Estimates, from a fitted model

For each compound: ML-estimated band gap E_g [electron-volts]; ML-estimated average atomic volume [Å³]
Tm₂Te₅Cd₂, 1.26, 32
NaNbTeO₆, 3.27, 12.8
Tb₂CsS₄Cu, 1.96, 24
In1.3Co0.7O3, 2.05, 11.8
RbSmSiBi₆Se₁₃, 0.72, 28
Zn₀.₈Ca₀.₂O, 3.50, 12.7
Si₀.₃Sn₀.₇S₂, 2.62, 24
Cs4RuO4, 1.11, 24